Surrogate-model predictions

hexagonal ScB2(11-20)/hexagonal HfB2(10-11) by estimated r2SCAN+rVV10 => work of separation W_sep 3.7 J/m²